Ba6InIr (Amm2), (010) surface by ML-r²SCAN → surface energy σ 0.3 J m⁻²
Li5Y9In2Ge9(10-10) surface (P6_3mc) by ML-r²SCAN → surface energy σ 1.2 J m⁻²